Machine-learning estimates, not calculations

When rhombohedral BaTiO3(11-20) covered by tetragonal YSi2(101) is calculated with ML-predicted r2SCAN+rVV10 (remark: this method failed a lab check: work of separation), the work of separation is 1.2 J m-2. We ran ML-predicted r2SCAN+rVV10 on tetragonal BaSe3(100) covered by orthorhombic NiGe(001) (remark: this method failed a lab check: work of separation) and found that its work of separation is 1.1 J m-2. When cubic ThN(111) covered by hexagonal BaAg5(0001) is calculated with ML-predicted r2SCAN+rVV10, the work of separation is 2.3 J m-2. When Al(111) on Ti-ended Ti5Si3(10−11) (Mn5Si3 structure) is calculated with ML-predicted r2SCAN+rVV10 (remark: this method has passed no lab check, and failed one on pairs that react), the work of separation is 3 J m-2.